Compound	Symmetry	Case	Theory	Remark	Result
Al<sub>2</sub>MgSe<sub>4</sub>	C2/m	-	ML-r²SCAN+rVV10	without LO-TO splitting	highest-frequency Γ mode without LO–TO splitting 444 cm⁻¹
MoV<sub>3</sub>Sc<sub>18</sub>Ho<sub>6</sub>Se<sub>12</sub>	P2<sub>1</sub>/m	neutral Se-site vacancy, Se-rich conditions	ML-r2SCAN	-	E<sub>form</sub> 4.64 eV
LuTaO<sub>4</sub> (lutetium tantalate)	P2/c	-	ML-r2SCAN	-	low-frequency dielectric constant 17.3
Ba(110)/LaB<sub>6</sub>(111)	-	-	ML-r²SCAN+rVV10	this method failed a lab check	work of interfacial separation per unit area 1.27 J m-2
pyrochlore lutetium stannate	-	-	ML-r2SCAN	without LO-TO splitting	highest-frequency Γ mode without LO–TO splitting 772 cm⁻¹
RbBCl<sub>3</sub>	Pnnm	-	ML-r²SCAN+rVV10	-	enthalpy of formation -1.56 eV per atom
Ti4S4	P21/c	(100) surface	ML-r²SCAN+rVV10	-	γ<sub>surf</sub> 1.36 J m-2
film of trigonal Ta<sub>2</sub>C(0001) on rhombohedral Ga<sub>2</sub>O<sub>3</sub>(01-12)	-	-	ML-r²SCAN+rVV10 with HSE06 band edges	this method failed a lab check	n-type Schottky barrier 0.57 eV
Mg3Zr12Se16O8	R-3	(10-10) surface	ML-RPBE	-	energy of adsorption of OH (GGA-RPBE) -1.59 eV
AlGaSb<sub>2</sub>(001) with a Ta<sub>2</sub>C overlayer	-	-	ML-r²SCAN with HSE06 band edges	this method failed a lab check	n-type Schottky barrier 0.44 eV
lindgrenite (Cu<sub>3</sub>Mo<sub>2</sub>O<sub>10</sub>H<sub>2</sub>)	-	-	ML-r²SCAN+U	-	estimated band gap 2.22 eV
Ag(111)/Nb<sub>2</sub>O<sub>5</sub>(110)	-	-	ML-r²SCAN+rVV10 with HSE06 band edges	-	n-type Schottky barrier 1.27 eV
YAlGa	Cmcm	-	ML-PBEsol	-	electron-phonon resistivity at 300 K 25.2 μΩ-cm
amorphous Lu47Fe31Si22 oxide	-	-	ML-r²SCAN with HSE06's shift	a learned potential made the glass; this method failed a lab check	estimated Tauc gap 4.40 eV
Ca<sub>4</sub>Sr<sub>2</sub>As<sub>3</sub>F<sub>2</sub>	I4/mmm	-	ML-r2SCAN	-	unscreened plasma frequency 1.76 eV
film of cubic MgPd(110) on cubic Gd<sub>2</sub>O<sub>3</sub>(110)	-	-	ML-r²SCAN+rVV10 with HSE06 band edges	this method failed a lab check; 4f levels left out	n-type Schottky barrier 1.69 eV
Sn<sub>5</sub>SrTe<sub>6</sub>	Ccc2	-	ML-r²SCAN+rVV10	-	m<sub>e</sub>* 0.196 m₀
Sc4Zn	I4/m	(310) surface	ML-r2SCAN	-	workfunction 3.53 eV
Ga<sub>2</sub>GeSe	I-42d	(110) surface plane, from the bulk band edges	ML-r²SCAN+rVV10	-	ionization potential 5.09 eV
BeO (beryllia)	P6<sub>3</sub>mc	Y interstitial	an ML model of the study of a defect (r²SCAN, against HSE06's band edges)	further charges may be stable	defect formation energy for a midgap Fermi level, minimized over the allowed atomic chemical potentials 7.28 eV
Rh(100) contact to single-layer PtSe<sub>2</sub>	-	-	ML-r²SCAN+rVV10 with HSE06 band edges	this method failed a lab check	n-type Schottky barrier 1.12 eV
tetragonal MoO<sub>2</sub>(101) covered by tetragonal Pd<sub>4</sub>S(110)	-	-	ML-r²SCAN+rVV10	this method failed a lab check	interface separation energy 2.46 J m-2
TiCu<sub>8</sub>Si<sub>3</sub>S<sub>12</sub>	P1	neutral S-site vacancy, S-rich conditions	ML-r²SCAN+rVV10	-	E<sub>form</sub> 2.91 eV
ZnCdSe (Zn content 25%)/CdMgSe (Cd content 37.5%) heterojunction on GaAs(110)	-	-	ML-HSE06 + spin-orbit coupling	this method failed a lab check	band offset VBM(Zn<sub>0.25</sub>Cd<sub>0.75</sub>Se) − VBM(Cd<sub>0.375</sub>Mg<sub>0.625</sub>Se) 0.49 eV
CdBa<sub>23</sub>Si<sub>8</sub>O<sub>40</sub>	P4	-	ML-r2SCAN	-	enthalpy of formation -3.11 eV per atom
Mn<sub>3</sub>Ag<sub>4</sub>O<sub>8</sub>	R32	-	ML-r²SCAN+U	-	G 33.9 GPa
HfMg<sub>14</sub>Y	Pnma	neutral Hf-site vacancy, Hf-rich conditions	ML-r2SCAN	-	E<sub>form</sub> 1.25 eV
Mo<sub>2</sub>BaO<sub>8</sub>	C2/m	-	ML-r2SCAN	-	K<sub>0</sub> 27.4 GPa
CaB<sub>2</sub>C<sub>6</sub>	P6/mmm	(20-21) surface plane	ML-r2SCAN	-	workfunction 3.45 eV
RbCs<sub>2</sub>PO<sub>4</sub>	Imm2	(001) surface plane	ML-r2SCAN	-	γ<sub>surf</sub> 0.23 J m-2
HfTe<sub>4</sub>	P4/ncc	(110) surface plane	ML-r²SCAN+rVV10	-	workfunction 4.57 eV
Mg<sub>2</sub>Li<sub>2</sub>SiTe	R-3m	-	ML-r2SCAN	-	K<sub>0</sub> 40.3 GPa